# ML estimates for real and hypothetical materials

Formula & Theory & Remark & per-atom formation energy [eV atom⁻¹] \\
\hline
glassy As52Ge29Se19 & ML-r2SCAN+rVV10 & a learned potential made the glass & 0.03 \\
amorphous Mg15Pb85 & ML-r2SCAN+rVV10 & a learned potential made the glass & -0.04 \\